Estimated by a model fitted to DFT

formula & theory & remark & work of separation [J/m²] \\
\hline
Ti3AlC (100) [Pm-3m] covered by Cs (110) [Im-3m] & ML-estimated r²SCAN+rVV10 & - & 0.7 \\
P63/mmc Zr2InN(0001) on Pm-3m SrHg(100) & ML-estimated r²SCAN+rVV10 & - & 2.52 \\
Cu2SiSe3 (010) [Cc] covered by Cu3Ge (001) [Pmmn] & ML-estimated r²SCAN+rVV10 & this method failed a lab check: work of separation & 1.07 \\
MoO3 (100) [Pnma] covered by GeSe (100) [Pnma] & ML-estimated r²SCAN+rVV10 & - & 0.26 \\
La2O2S (0001) [P-3m1] covered by LaOCl (001) [P4/nmm] & ML-estimated r²SCAN+rVV10 & - & 0.36 \\
Nb3Au (100) [Pm-3n] covered by Pd7Se4 (010) [P21212] & ML-estimated r²SCAN+rVV10 & - & 3.86 \\
HfSiO4 (101) [I41/amd] covered by NbIr3 (100) [Pm-3m] & ML-estimated r²SCAN+rVV10 & this method failed a lab check: work of separation & 2.15 \\
ZrN (100) [Fm-3m] covered by PtIn2 (111) [Fm-3m] & ML-estimated r²SCAN+rVV10 & - & 1.45 \\
P4/nmm CuMnAs(100) on P63mc ZnS(0001)A & ML-estimated r²SCAN+rVV10 & this method failed a lab check: work of separation & 1.35 \\
Fm-3m Al(100) on Pmmm KAuO2(010) & ML-estimated r²SCAN+rVV10 & this method failed a lab check: work of separation & 0.25 \\
Cr (110) on a LaScO3 (010) substrate & ML-estimated r²SCAN+rVV10 & this method failed a lab check: a work of adhesion's change between two substrates & 1.74 \\
CuZn(110) on HfSi2(111) (C49 structure) & ML-estimated r²SCAN+rVV10 & this method has passed no lab check, and failed one on pairs that react & 2.57 \\
SnSe (100) [Pnma] covered by Ag (110) [Fm-3m] & ML-estimated r²SCAN+rVV10 & this method failed a lab check: work of separation & 0.95 \\
GeTe (110) [Fm-3m] covered by Na2Te (110) [Fm-3m] & ML-estimated r²SCAN+rVV10 & - & 0.39 \\
HgCdTe2 (112) [P-4m2] [zincblende (110)] covered by NdAlO3 (10-14) [R-3c] & ML-estimated r²SCAN+rVV10 & - & 0.47 \\
SrS2 (001) [I4/mcm] covered by YH2 (110) [Fm-3m] & ML-estimated r²SCAN+rVV10 & this method failed a lab check: work of separation & 2.46 \\